| crystal | space group | case | functional | result |
|---|---|---|---|---|
| tetragonal La₂Sn₃TeO₁₁ | P4/n | - | ML-DFT (r2SCAN) | bulk modulus 133 GPa |
| monoclinic antimony(III) sulfide (Sb₂S₃) | P2₁/c | temperature: 300 | ML-r2SCAN+rVV10 | mean lattice thermal conductivity with one isotope of each element at 300 K by the Boltzmann equation in r2SCAN 1.91 W/(m K) |